Output of a DFT surrogate for materials that may not exist.

We ran ML-r²SCAN on Y6Ge2SbSe3 (Pc) and found that its mean imaginary part of the interband dielectric function from 800 to 2500 nm is 4.3.
We ran ML-r²SCAN on La2AgSi3 (Imm2) and found that its mean imaginary part of the interband dielectric function from 800 to 2500 nm is 24.6.
We ran ML-r2SCAN+rVV10 on Ba2PdAgP2 (P-6m2) and found that its mean imaginary part of the interband dielectric function from 800 to 2500 nm is 8.4.
When Ca6Pt5Ag (Immm) is calculated with ML-r²SCAN, the mean imaginary part of the interband dielectric function from 800 to 2500 nm is 41.3.
We ran ML-r²SCAN on Ta6CoRh5 (Immm) and found that its mean imaginary part of the interband dielectric function from 800 to 2500 nm is 32.7.
When Ga6RuZn12 (P21) is calculated with ML-r²SCAN, the mean imaginary part of the interband dielectric function from 800 to 2500 nm is 69.2.
We ran ML-r²SCAN on Hf2RhN (P6_3/mmc) and found that its mean imaginary part of the interband dielectric function from 800 to 2500 nm is 31.7.
We ran ML-r²SCAN on SrPd2Ga3 (P6/mmm) and found that its mean imaginary part of the interband dielectric function from 800 to 2500 nm is 34.7.